Nb2RhAu2 (space group Immm), (011) surface | ML-r2SCAN meta-GGA | adsorption energy of H by r2SCAN: -0.71 eV
ScHf8SnN12 (space group P-1), (10-4) surface | ML-RPBE | adsorption energy of CH3 by RPBE: 0.33 eV